{"compound": "Mo-Co-Al compound Mo6Co5Al7", "space_group": "Pmm2, No. 25", "method": "ML-r²SCAN", "formation energy [eV/atom]": -0.28}
{"compound": "TaNF", "space_group": "P4/mmm, No. 123", "method": "ML-r2SCAN+rVV10", "formation energy [eV/atom]": -2.08}
{"compound": "Tb2ScNi5BiP5", "space_group": "C2/m, No. 12", "method": "ML-r²SCAN", "formation energy [eV/atom]": -0.99}
{"compound": "Na6ZnZr3Si2O8(PO4)4", "space_group": "P1, No. 1", "method": "ML-r2SCAN+rVV10", "formation energy [eV/atom]": -2.84}